Surrogate-model predictions

When the Nb(110)–SiO2(100) (rutile type) interface is calculated with ML-r2SCAN+rVV10 (remark: this method failed a lab check: a work of adhesion's change between two substrates), the ideal work of separation is 1.3 J/m^2.

When P21/m Nb2Se3(10-1) on Pbam Ru5Si3(110) is calculated with ML-r2SCAN+rVV10, the ideal work of separation is 1.7 J/m^2.

We ran ML-r2SCAN+rVV10 on the Mo(110)–WC-ended ζ-Fe2N-type W2C(110) interface (remark: this method has passed no lab check, and failed one on pairs that react) and found that its ideal work of separation is 5.2 J/m^2.

We ran ML-r2SCAN+rVV10 on the cubic VIr3(110)/cubic Rh2P(110) interface and found that its ideal work of separation is 4.6 J/m^2.

When I4/mmm NbGa3(112) on F-43m GaAs(110) is calculated with ML-r2SCAN+rVV10 (remark: this method failed a lab check: work of separation), the ideal work of separation is 1.3 J/m^2.

When the cubic YMg(100)/hexagonal Ti2AlN(0001) interface is calculated with ML-r2SCAN+rVV10, the ideal work of separation is 3 J/m^2.

We ran ML-r2SCAN+rVV10 on Cmcm SrSn(010) on C2/m Ni3Sn4(20-1) and found that its ideal work of separation is 1.2 J/m^2.

When Cmcm FeAl6(001) on P6222 NbSi2(10-10) is calculated with ML-r2SCAN+rVV10, the ideal work of separation is 3.2 J/m^2.

We ran ML-r2SCAN+rVV10 on P-3m1 La2O2S(0001) on F-43m GaAs(111)A and found that its ideal work of separation is 1.2 J/m^2.

When the HfO2(001) (Pbca)/cubic NdN(100) interface is calculated with ML-r2SCAN+rVV10, the ideal work of separation is 1.9 J/m^2.

We ran ML-r2SCAN+rVV10 on the cubic LaMg2(110)/cubic Li(110) interface and found that its ideal work of separation is 1.3 J/m^2.

We ran ML-r2SCAN+rVV10 on the cubic ScAl3(111)/cubic ThSe(100) interface and found that its ideal work of separation is 1.5 J/m^2.